Wherever a method is named below, the value is a machine-learned estimate of what it would give, not a calculation or measurement. Some random noise has been added.

The short answer is that the ML-r2SCAN work of separation (relaxed separated slabs minus the joined interface, per unit area, with the impurity on its preferred side) for Co(0001) on Al-ended V2AlC(0001) (211 MAX structure) with 9.9 atoms of Mn per square nanometre between them (remark: not checked against measurements) is 3.71 J/m2.
With ML-HSE06, the defect-pair binding energy for the 1NN complex of the O-on-Ge substitution with a substitutional O atom in Ge (Fd-3m) (remark: all defects neutral) is 1.6 eV.
For reference, the ML-r2SCAN relaxed interfacial work of separation for Cr(110) on wurtzite-type ZnO(10-10) with 9.0e14 atoms/cm² of H trapped beneath the film (remark: not checked against measurements) is 1.0 J/m2.
At the ML-r2SCAN level, the interface segregation energy (referenced to the dopant inside the semiconductor, negative if the best interface site attracts it) for the Sc interstitial at the boundary between Ge(001) and a film of YSb (remark: an idealized interface) is about -1.47 eV.
In the case of Mg(0001)/MgO(001) (rock salt structure) with 3.1 atoms of Cl per square nanometre between film and substrate (remark: this method failed a lab check: a work of adhesion's change between two substrates), the separation energy per unit area (after relaxation, impurity kept on the side that minimizes the energy) from ML-r2SCAN+rVV10 is 0.3 J/m².
When substitutional Ga on the Si site in the first coordination shell of the Li interstitial in SiGe (F-43m) is treated with ML-HSE06, the binding energy (energy released when two neutral defects form a neutral pair) is about 1.4 eV.
For the Ru_i defect attached to the dopant-decorated vacancy NV in germanium, the incremental binding energy (separate cluster and interstitial minus the combined complex, all neutral) at the ML-HSE06 level of theory is about 3.68 eV.
With ML-HSE06, the binding energy (cost of moving the two defects far apart, all species neutral) for the nearest-neighbour configuration of Sb occupying one O site and the W interstitial in α-Al2O3 is about 5.0 eV.
The ML-r2SCAN minimum segregation energy (interface minus semiconductor interior, at the most favourable site) for the Al_i defect at the plane of contact between Sn and Si(111) (remark: an idealized interface) is about -2.5 eV.
The ML-HSE06 value of the defect-defect binding energy for Sc on the W sublattice in the first coordination shell of a vacancy left by a missing W atom in bulk 2H-WS2 (remark: all defects neutral) is about 0.21 eV.
For reference, the ML-r2SCAN work of separation (relaxed separated slabs minus the joined interface, per unit area, with the impurity on its preferred side) for the Cr(110)/N-ended TaN(0001) (tungsten carbide structure) junction incorporating 4.0 atoms of Cr per square nanometre (remark: not checked against measurements) is about 3.4 J/m².
Going by ML-r2SCAN, the dopant segregation energy (positive if the dopant prefers the semiconductor interior to every interface site) for the S interstitial located at the Si3Ge(001)/amorphous Al2O3 boundary (remark: an idealized interface; a learned potential made the glass) should be -0.5 eV.
